Surrogate-model predictions for real and hypothetical materials (not simulated directly)

ML-DFT-r2SCAN run on orthorhombic SrEr₂S₄ in Pnma, #62 finished: phonon contribution to the Helmholtz free energy (T = 200 K) = 10.0 meV/atom
ML-DFT-r2SCAN run on monoclinic Cs₂Bi₂(SO₃)₃F₂ in Cm, #8 finished: phonon contribution to the Helmholtz free energy (T = 200 K) = 40.9 meV/atom
ML-DFT-r2SCAN run on monoclinic Rb₃Sb₅Ir₁₀Se₁₆S₈ in C2/m, #12 finished: phonon contribution to the Helmholtz free energy (T = 200 K) = 7.1 meV/atom
ML-DFT-r2SCAN run on monoclinic Ba₂Bi₂O₅ in P2₁/c, #14 finished: phonon contribution to the Helmholtz free energy (T = 200 K) = 17.1 meV/atom
ML-r2SCAN+rVV10 run on Rb2Ba3ThMgS7 in P-1 finished: phonon contribution to the Helmholtz free energy (T = 200 K) = -0.3 meV/atom
ML-r2SCAN+U run on orthorhombic BeGaCrO₄ in Imma, #74 finished: phonon contribution to the Helmholtz free energy (T = 200 K) = 81.4 meV/atom
ML-r2SCAN+U run on tetragonal Ca₁₄CoFeO₁₆ in P4/mmm, #123 finished: phonon contribution to the Helmholtz free energy (T = 200 K) = 45.3 meV/atom
ML-DFT-r2SCAN run on monoclinic SrTiSi₂O₇ in C2, #5 finished: phonon contribution to the Helmholtz free energy (T = 200 K) = 77.7 meV/atom
ML-r2SCAN+rVV10 run on monoclinic CuCoS₄ in P2/m, #10 finished: phonon contribution to the Helmholtz free energy (T = 200 K) = 31.4 meV/atom
ML-r2SCAN+U run on rhombohedral MgNiTi₂O₆ in R3, #146 finished: phonon contribution to the Helmholtz free energy (T = 200 K) = 66.7 meV/atom
ML-DFT-r2SCAN run on Ag3BiHg2O6 in C2/m finished: phonon contribution to the Helmholtz free energy (T = 200 K) = 18.8 meV/atom
ML-DFT-r2SCAN run on cubic KBr in Fm3̄m, #225 finished: phonon contribution to the Helmholtz free energy (T = 200 K) = -24.0 meV/atom